Estimates from a network trained on simulations.

Calculations on Ba3Er7Si7Ge4B7O41 (P-1) with ML-r²SCAN yield an effective mass of electrons of 2.63 m₀.
With ML-r2SCAN+rVV10, we obtain for Mo2Ba3O9 (R-3c, no. 167) an effective mass of electrons of 5.1 m₀.
With ML-r²SCAN, we obtain for Sc3GdO6 (Ibca, no. 73) an effective mass of electrons of 1.26 m₀.
Calculations on SnCaGe2O7 (C2, no. 5) with ML-r²SCAN yield an effective mass of electrons of 0.36 m₀.